These calculated values have been blurred a little, so none is exact

crystal & symmetry & case & theory & remark & result \\
\hline
4H-SiC & - & nearest-neighbour pair of the Al_Si substitutional defect and a single Ge atom replacing Si & approximate HSE06 & - & 0/-1 thermodynamic level (from VBM) -0.11 eV \\
beta-Si3N4 & - & vacant N site & approximate HSE06 & - & ε(-2/-3) above the valence band maximum 5.22 eV \\
wurtzite GaN & - & Be on Ga's site next to F on N's site & approximate HSE06 & - & +1/-1 level relative to the VBM 3.38 eV \\
cuprite Cu2O & - & complex of N at a site normally held by O and the Cl_O substitutional defect at nearest-neighbour separation & approximate HSE06 & Cl_O–N_O can rearrange into a lower defect & +1/0 ionization level above the VBM 0.32 eV \\
diamond-cubic Ge & - & Bi_Ge-V_Ge pair & approximate HSE06 & - & 0/-1 charge-state transition energy above the VBM 0.04 eV \\
rutile SnO2 & P42/mnm & aluminum replacing a tin atom & approximate HSE06 & - & 0/-1 level, VBM-referenced 0.28 eV \\
hexagonal La2O3 & P-3m1 & interstitial O next to interstitial O & approximate HSE06 & - & position of the +2/0 level above the VBM 1.52 eV \\
monoclinic ZrO2 & - & extra H atom between lattice sites in the first coordination shell of the Sr-on-Zr substitution & approximate HSE06 & the host may rearrange around Sr_Zr–H_i(+2); a lower state of Sr_Zr–H_i(+2) may be missing; the host may rearrange around Sr_Zr–H_i(+1) & ε(+2/+1) above the valence band maximum 0.36 eV \\
orthorhombic Si2N2O & - & complex of Al replacing a Si atom and an Al_Si substitution & approximate HSE06 & - & energy of the +1/0 transition above the valence band top 0.15 eV \\
tungstenite (WS2) & P63/mmc & hydrogen atom at an interstitial site & approximate HSE06 & - & energy of the 0/-1 transition above the valence band top 1.32 eV \\
α-quartz SiO2 & - & nearest-neighbour configuration of a single Si vacancy and the S_O substitutional defect & approximate HSE06 & - & 0/-2 level, VBM-referenced 5.36 eV \\
anatase (TiO2) & - & single N atom replacing O as a nearest neighbour of the N-on-O substitution & approximate HSE06 & N_O–N_O(+8) has rearranged away from the named sites; N_O–N_O(+8) may not be converged; N_O–N_O(+6) may not be converged; a level of N_O–N_O may be missing & transition level above valence band (+8/+6) 1.06 eV \\
monoclinic HfO2 & - & complex of a single S atom replacing O and one N atom in an interstitial position at nearest-neighbour separation & approximate HSE06 & S_O–N_i(+3) can rearrange into a lower defect; S_O–N_i(+1) can rearrange into a lower defect; S_O–N_i can rearrange into a lower defect; a level of S_O–N_i may be missing & thermodynamic +3/+1 level above the valence band 1.68 eV \\
ZB InP & - & 1NN complex of a vacancy left by a missing P atom with the In monovacancy & approximate HSE06 & v_In–v_P(+2) can rearrange into a lower defect; at or just beyond a band edge in HSE06 & (+2/+1) level measured from the valence band maximum -0.34 eV \\
rock-salt MgO & - & single Na atom replacing Mg paired with an empty Mg lattice site at nearest-neighbour distance & approximate HSE06 & - & transition level for 0/-1 relative to the VBM 0.98 eV \\
wurtzite AlN & P63mc & Ca_Al-Hf_Al pair & approximate HSE06 & - & +2/+1 charge-state transition energy above the VBM 0.15 eV \\